Within ML-DFT-r2SCAN, the crystalline Hf₃YC₄–amorphous Al₂O₃ interface, with 4.5 interfacial O atoms per nm² (remark: a learned potential made the glass) is found to have a work of separation W_sep without relaxation of 2.94 J/m2.
a-Si₃₀.₇B₄.₆O₅₇.₆N₇.₁ was studied in ML-r2SCAN with HSE06's shift (remark: a learned potential made the glass; this method failed a lab check), where its estimated E_Tauc equals 6.45 eV.